# Neural-network predictions for known or invented materials (not first-principles results)

When Li₆Ag₅Cd (C2/m) is calculated with ML-r2SCAN, the predicted band-gap energy is 0.00 eV. When the hexagonal Ti₂AlC (0001)/cubic cadmium sulfide (110) interface is calculated with ML-r2SCAN+rVV10 with HSE06 band edges (remark: this method failed a lab check), the Schottky barrier height for electrons is -0.08 eV. When the Mg₁₁GeTe₈S₄(101̄) surface (P1) is calculated with ML-r2SCAN, the surface energy is 0.38 J m⁻². We ran ML-r2SCAN+rVV10 on oP₁₀-CrB₄ (001) covered by cubic MgPd (100) (remark: this method failed a lab check) and found that its ideal work of separation is 3.71 J m⁻². We ran ML-r2SCAN+U on Cu₂GeO₄ (I4₁/a) and found that its ΔH_f is -1.19 eV atom⁻¹. When tetragonal tellurium dioxide (101) on triclinic In₄Sn₃O₁₂ (001) is calculated with ML-r2SCAN+rVV10 with HSE06 band edges, the VBO (TeO₂ relative to In₄Sn₃O₁₂) is 0.89 eV. When O vacancy migration in monoclinic rubidium molybdate (ion charge: -2, path: the easiest) is calculated with ML-r2SCAN on a learned potential's paths, the E_m is 0.46 eV. When yttrium oxytelluride (Y₂O₂Te) (I4/mmm) is calculated with ML-HSE06, the high-frequency dielectric constant is 6.09. We ran ML-r2SCAN+rVV10 with HSE06 band edges on tetragonal Ba₂ZnN₂ (001) on trigonal tellurium (101̄0) and found that its VBO (Ba₂ZnN₂ relative to Te) is -0.12 eV. We ran ML-r2SCAN+rVV10 on amorphous 81.5ZrO₂·12.7SrO·5.8B₂O₃ (remark: a learned potential made the glass) and found that its formation energy is -3.53 eV atom⁻¹. We ran ML-r2SCAN with HSE06 band edges on the 6H-SiC (0001)/HfNi₂Ga interface (remark: this method failed a lab check) and found that its Schottky barrier height for electrons is 0.80 eV. When the InGaAs (In content 56.25%)/In₀.₅₆₂₅Ga₀.₄₃₇₅As₀.₅₆₂₅P₀.₄₃₇₅ interface grown on InP(001) is calculated with ML-HSE06 + SOC (remark: this method failed a lab check), the VBO (In₀.₅₆₂₅Ga₀.₄₃₇₅As relative to In₀.₅₆₂₅Ga₀.₄₃₇₅As₀.₅₆₂₅P₀.₄₃₇₅) is 0.13 eV. When K₃Cr(PO₄)₂ (C2/m) is calculated with ML-r2SCAN+U, the ΔH_f is -2.56 eV atom⁻¹. When amorphous 73.4WO₃·26.6Nb₂O₅ is calculated with ML-r2SCAN+rVV10 (remark: a learned potential made the glass), the formation energy is -2.41 eV atom⁻¹. We ran ML-r2SCAN with HSE06 band edges on interstitial Ag in indium fluoride (InF₃) (R3̄c) (in the growth limit that most favours this defect) (remark: further charges may be stable) and found that its formation energy for E_F in the middle of the band gap is -0.13 eV. When amorphous As₆₀S₄₀ is calculated with ML-r2SCAN+D3 (remark: a learned potential made the glass), the predicted band gap excluding tail states is 1.72 eV. We ran ML-r2SCAN on Nb₂U₂C₃ (Pmn2₁) and found that its ΔH_f is -0.43 eV atom⁻¹. We ran ML-r2SCAN on Cs₆LaY₂P₆ (I4/mmm) and found that its modulus of elasticity in shear is 9.8 GPa. We ran ML-r2SCAN+rVV10 on TlNb₃SbBr₃Cl₄ (P3m1) and found that its modulus of elasticity in shear is 13.5 GPa. We ran ML-r2SCAN on crystalline IrTc/a-ZrO₂ (remark: a learned potential made the glass) and found that its work per unit area to separate the interface without relaxation is 2.23 J m⁻². When Y₂ScInS₆ (R3) is calculated with ML-r2SCAN+rVV10, the electron band mass is 1.08 m_e. When a substitutional Ho impurity at the Al site in ordered Ga₀.₂₅Al₀.₇₅N (P3₁21) is calculated with ML-r2SCAN with HSE06 band edges (remark: further charges may be stable; 4f levels left out), the transition level ε(1+/0) measured from the VBM is 0.47 eV. We ran ML-r2SCAN+rVV10 with HSE06 band edges on trigonal tin disulfide (0001) on tetragonal CdZnTe₂ (100) [zincblende (110)] and found that its VBO (SnS₂ relative to CdZnTe₂) is -1.82 eV. When PtSmF₇ (C2/c) is calculated with ML-r2SCAN+rVV10, the bulk modulus is 58 GPa.